A fitted model's guesses for known or invented materials (not first-principles results):

Al2O7Sc2 (space group Fd-3m), antisite scandium on the aluminum sublattice / ML-r2SCAN with HSE06 band edges (remark: further charges may be stable) / transition level ε(0/−1) measured from the VBM: 3.24 eV